* tetragonal Zr2Si(001) covered by cubic BaSe(100): ML-r²SCAN+rVV10 (remark: this method failed a lab check) work of separation 1.40 J/m²
* hexagonal Ho(0001) covered by cubic Na(110): ML-r²SCAN+rVV10 (remark: this method failed a lab check) work of separation 1.02 J/m²
* cubic TiPtSn(110) covered by W(100) [Im-3m]: ML-r²SCAN+rVV10 (remark: this method failed a lab check) work of separation 4.06 J/m²
* cubic ZnSe(100) covered by cubic YRh2(100): ML-r²SCAN+rVV10 (remark: this method failed a lab check) work of separation 2.41 J/m²
* orthorhombic KAs(010) covered by SiO2(110) [I-42d]: ML-r²SCAN+rVV10 (remark: this method failed a lab check) work of separation 1.30 J/m²
* trigonal MgI2(0001) covered by tetragonal SnO(001): ML-r²SCAN+rVV10 (remark: this method failed a lab check) work of separation 0.20 J/m²
* hexagonal WN(10-12) covered by tetragonal La2O2Te(102): ML-r²SCAN+rVV10 (remark: this method failed a lab check) work of separation 1.90 J/m²
* Pbam Bi2Al4O9(100) on I41/a CaWO4(001): ML-r²SCAN+rVV10 (remark: this method failed a lab check) work of separation 0.23 J/m²
* P-62m Yb3Si5(10-10) on Fm-3m RaF2(111): ML-r²SCAN+rVV10 (remark: this method failed a lab check) work of separation 0.87 J/m²
* orthorhombic InVO4(011) covered by tetragonal Bi2O2Se(101): ML-r²SCAN+rVV10 (remark: this method failed a lab check) work of separation 0.66 J/m²
* R-3m TlBiTe2(10-14) on F-43m ZnS(110): ML-r²SCAN+rVV10 (remark: this method failed a lab check) work of separation 0.35 J/m²
* monoclinic MgV2O6(10-1) covered by hexagonal Cd(0001): ML-r²SCAN+rVV10 (remark: this method failed a lab check) work of separation 0.52 J/m²